Estimates for ideal, clean interfaces

| Crystal | Theory | Interface separation energy [J m-2] |
|---|---|---|
| TiRe(111)/Cu3Au(110) stack | ML-r²SCAN+rVV10 | 4.3 |